All values below are estimates from a machine-learned model of what the named method would give, not calculations or measurements. Some random noise has been added.

According to surrogate r2SCAN, the dopant segregation energy for the amorphous Y0.8Al0.2O1.5/Si(001) heterointerface hosting an interstitial Cu atom (remark: an idealized interface; a learned potential made the glass) equals -0.9 eV.
[surrogate r2SCAN] The minimum segregation energy (interface minus semiconductor interior, at the most favourable site) for an interface between GdSi and Si(110) containing an extra Au atom between lattice sites (remark: an idealized interface) is -4.3 eV.
The interface segregation energy (lowest-energy interface site minus semiconductor bulk site) that surrogate r2SCAN assigns to an extra Hf atom between lattice sites at an interface site in the amorphous SiO1.22N0.52/Si(001) stack (remark: an idealized interface; a learned potential made the glass) is -1.1 eV.
In the surrogate r2SCAN description of interstitial Ag sitting between the Ca5Ge3 film and the Si(110) surface (remark: an idealized interface), the bulk-to-interface segregation energy is about -2.4 eV.
We consider the Cu_i defect at the interface between Ni5Ga3 and Si(111) (remark: an idealized interface), for which the surrogate r2SCAN segregation energy per atom (most stable interface position minus a position inside the semiconductor) is about -1.3 eV.
If surrogate r2SCAN is used for Sb on the Si sublattice at the junction of Ru2Si and SiGe(110) (remark: an idealized interface), the resulting interfacial segregation energy is -1.3 eV.
